Predictions of a model fitted to DFT for possibly hypothetical materials (not calculations)

ML-DFT-r2SCAN run on crystalline Ru3Rh/a-Al2O3 interface, with 2 O/nm² at the interface (remark: a learned potential made the glass; this method failed a lab check) finished: effective workfunction Φ_eff = 5.16 eV
ML-DFT-r2SCAN run on Y5Tl2Sr in I4/mmm finished: shear elastic modulus = 27.4 GPa
ML-DFT-HSE06 run on cobalt iridium aluminum hydride (CoIrAlH6) in R3 finished: predicted bandgap energy = 1.00 eV
ML-DFT-r2SCAN run on Zr9Ti4C3N5 in P-3c1 finished: plasma frequency = 2.51 eV
ML-DD-RSH-CAM run on manganese tin antimonide (MnSnSb2) in I-42d, missing antimony atom (v_{Sb}) (remark: further charges may be stable) finished: trap level E_t − E_v (1-/0) = 0.43 eV
an ML model of a learned potential run on amorphous silicon lanthanum titanium oxide (La/(Si+La+Ti) = 0.17, Ti/(Si+La+Ti) = 0.04) finished: density ρ = 2.90 g/cm³
ML-r2SCAN with HSE06 band edges run on lutetium oxide (Lu2O3) in Pccn, native lutetium interstitial (Lu_{i}), at the allowed chemical potentials that minimize its formation energy (remark: further charges may be stable) finished: ΔH_f (E_F = E_VBM + E_g/2) = 1.09 eV
ML-r2SCAN+rVV10 run on FrRb3Te2 in Pmc21 finished: formation energy = -1.19 eV atom⁻¹
ML-DFT-r2SCAN run on Sc10Si6Rh8W3 in Pnnm, (100) surface finished: work function = 3.72 eV
an ML model of a dielectric-dependent hybrid + spin-orbit coupling run on LaScO3/SrSnO3 on SrZrO3(001) (remark: this method failed a lab check) finished: conduction band lineup (SrSnO3 measured from LaScO3) = -2.68 eV
ML-DFT-r2SCAN run on Mg8GeGa2 in Immm finished: plasma frequency = 4.83 eV
ML-DFT-HSE06 run on La4SiBr6 in Pbam finished: predicted bandgap energy = 0.00 eV
ML-r2SCAN+rVV10 with HSE06 band edges run on P-3m1 MgCl2(0001) grown on Pm-3m LaAlO3(110) finished: valence band lineup (MgCl2 measured from LaAlO3) = -1.77 eV
ML-RPBE run on Cu2BeTe3 in Imm2, (101) surface finished: ΔE_H2O* (RPBE) = -0.63 eV
ML-r2SCAN+rVV10 with HSE06 band edges run on Ga(010)/CaTiO3(100) (orthorhombic perovskite type) finished: φ_Bn = 0.10 eV
an ML model of a dielectric-dependent hybrid + spin-orbit coupling run on KNbO3/BiGa0.25Sc0.75O3 heterojunction grown on SrSnO3(001) (remark: this method failed a lab check) finished: conduction band lineup (BiGa0.25Sc0.75O3 measured from KNbO3) = 1.19 eV
ML-DFT-HSE06 run on titanium iridium bismuth arsenide (Ti2Ir2BiAs) in Pm, carbon-for-arsenic substitution (C_{As}) (remark: further charges may be stable) finished: trap level E_t − E_v (1-/0) = 0.24 eV
ML-r2SCAN+U run on V5Mo3O20 in C2 finished: shear elastic modulus = 40.6 GPa
ML-DFT-r2SCAN run on BaSi(PO4)2 in C2/m finished: m_e* = 0.56 m0
ML-r2SCAN with HSE06 band edges run on MgAu deposited on AlGaN2(0001) (remark: this method failed a lab check) finished: φ_Bn = 1.95 eV
ML-DFT-r2SCAN run on amorphous SrSiOx (Sr:Si = 58:42) (remark: a learned potential made the glass) finished: formation energy = -3.17 eV atom⁻¹
ML-DFT-r2SCAN run on largely disordered Al3Rh/a-Al2O3 interface (remark: a learned potential made the glass) finished: rigid work of separation = 2.08 J/m²
ML-DFT-r2SCAN run on molybdenum selenide (MoSe3) in P21/c, temperature: 300 finished: r2SCAN-BTE orientationally averaged lattice thermal conductivity at 300 K in the isotopically pure limit = 5.6 W m-1 K-1
ML-DFT-r2SCAN run on Ca12Y15SeS2 in Pbam finished: shear elastic modulus = 19.5 GPa
ML-r2SCAN with HSE06 band edges run on HfRh3 deposited on InAlP2(001) (remark: this method failed a lab check) finished: φ_Bn = 1.05 eV
ML-r2SCAN+U run on LiMo2O3(PO4)2 in P21/m finished: effective mass (holes) = 6.5 m0
ML-r2SCAN+U and HSE06 run on AlW(PO4)3 in R-3 finished: optical permittivity ε_opt = 3.00
ML-r2SCAN with hybrid band edges run on In2AsP covered by a-Si0.7Hf0.3O2 (remark: a learned potential made the glass; this method failed a lab check) finished: conduction-edge offset (Si0.7Hf0.3O2 minus In2AsP) = 4.33 eV
ML-r2SCAN with hybrid band edges run on Ge covered by a-Ga0.9Nb0.1O1.6 (remark: a learned potential made the glass; this method failed a lab check) finished: conduction-edge offset (Ga0.9Nb0.1O1.6 minus Ge) = 0.69 eV
ML-r2SCAN+rVV10 run on amorphous Ge–Sb–Se (40 at.% Ge, 17 at.% Sb and 43 at.% Se) (remark: a learned potential made the glass) finished: elastic modulus = 31.1 GPa
ML-DFT-r2SCAN run on Ti3SiC2 deposited on β-Ga2O3(001) finished: interfacial energy = -2.74 J/m²
ML-r2SCAN+rVV10 with HSE06 band edges run on Cd(10-10)/single-layer HfS2 junction (remark: this method failed a lab check) finished: φ_Bn = 0.25 eV